# A fitted model's guesses for known or invented materials (not first-principles results)

Task: estimate the ML-HSE06 hybrid DFT result for F on Se's site in HfSe2 in P-3m1 (remark: further charges may be stable).
Answer: (1+/0) charge transition level above the VBM 1.14 eV

Q: What does ML-r²SCAN+rVV10 give for Ca6Mg3SiIn2N2 in P-3m1?
A: The incompressibility is 50.3 GPa.

Q: What does ML-r2SCAN meta-GGA give for Hf3NiPd2GeAl2 in Amm2, no. 38?
A: The heat of formation is -0.77 eV/atom.

Task: estimate the ML-r2SCAN meta-GGA result for a-ZrO2 with a Sr3Fe overlayer, with 7 interfacial O atoms per nm² (remark: a learned potential made the glass).
Answer: unrelaxed work of separation 3.07 J/m^2

Task: estimate the ML-r2SCAN meta-GGA result for NiLaAsN in P4/nmm, no. 129.
Answer: electron-phonon resistivity at 300 K 49 micro-ohm cm

Q: What does ML-HSE06 hybrid DFT give for FeAl13O7Br9 in Pm, no. 6?
A: The estimated energy gap is 1.54 eV.

Task: estimate the ML-r²SCAN+rVV10 with HSE06 band edges result for the AuAl2(111)/ML α-In2Se3 (octahedral In down) contact (remark: this method failed a lab check).
Answer: Ec − EF at the interface -0.44 eV

Task: estimate the ML-r²SCAN+rVV10 with HSE06 band edges result for P63mc BeO(0001)A on Pmc21 AlInN2(010) [wurtzite (10-10)].
Answer: barrier height for holes going from BeO to AlInN2 -2.43 eV

Q: What does ML-r²SCAN+rVV10 give for the Pd(111)–Pd2Si(11−21) interface (remark: this method failed a lab check)?
A: The ideal work of separation is 3.64 J/m^2.

Task: estimate the ML-r²SCAN with HSE06 band edges result for BaSi on F-terminated diamond(110) (remark: this method failed a lab check).
Answer: Ec − EF at the interface 0.54 eV

Task: estimate the ML-r²SCAN+D3 result for a-SbTeSe (atomic ratio Sb:Te:Se = 31:9:60) (remark: a learned potential made the glass).
Answer: energy of formation (E_form) -0.10 eV/atom

Q: What does ML-r²SCAN+rVV10 with HSE06 band edges give for a Nb3Si2(110) [P4/mbm]/Ba2ZnSb2(010) [Ibam] Schottky contact (remark: this method failed a lab check)?
A: The Ec − EF at the interface is 0.11 eV.

Q: What does ML-r2SCAN meta-GGA give for amorphous SiO2/HfO2 with a mixed-oxide dipole layer (75% La, 25% P) (remark: a learned potential made the glass; this method failed a lab check; the HfO2 is largely crystalline)?
A: The ΔVth is -0.558 V.

Task: estimate the ML-r²SCAN+rVV10 result for PbGe2Te3 in Cmc21.
Answer: effective hole mass 0.39 mₑ

Task: estimate the ML-r²SCAN+rVV10, from the Fermi surface result for KMo6Se8 in R-3.
Answer: directionally averaged Drude plasma energy 1.19 eV

Task: estimate the ML-r²SCAN+rVV10 result for a (010)-oriented Cs3HO2 surface in P21/c, no. 14.
Answer: IP 2.10 eV